Rough figures, taken from calculations and perturbed at random

1. β-gallium sesquioxide (C2/m, monoclinic), Ca-for-Ga substitution complexed with a Li-for-Ga substitution: approximate HSE06 hybrid DFT pair binding energy for Ca_{Ga} (q = -1) + Li_{Ga} (q = 0) ⇌ (Ca_{Ga}-Li_{Ga}) (q = -1) (isolated defects minus complex) 1.26 eV
2. theta-aluminum(III) oxide (C2/m, monoclinic), Ga-for-Al substitution complexed with a N-for-O substitution: approximate HSE06 hybrid DFT pair binding energy for Ga_{Al} (q = 0) + N_{O} (q = -1) ⇌ (Ga_{Al}-N_{O}) (q = -1) (isolated defects minus complex) 0.46 eV